Machine-learning estimates, not calculations

Calculations on a single Ni interstitial as a nearest neighbour of the Zr-on-Hf substitution in monoclinic HfO2 [P21/c] with estimated HSE06 yield a binding energy associated with Zr_Hf(0) + Ni_i(+2) → Zr_Hf–Ni_i(+2) of 0.03 eV.